Neural-network predictions for possibly hypothetical materials (not calculations).

interface between Ti3SiC2 and BAs(001)
functional: ML-DFT (r2SCAN)
interface energy: -0.50 J/m²

interface between Ta3Sb and O-terminated diamond(110)
functional: ML-r2SCAN with HSE06 band edges
remark: this method failed a lab check
electron barrier: 3.22 eV

C9H6F3NOS (P21), (101) surface
functional: ML-r2SCAN+rVV10
ionization energy: 5.98 eV

BaAu2(101) surface (Imma, orthorhombic)
functional: ML-DFT (r2SCAN)
work function: 2.73 eV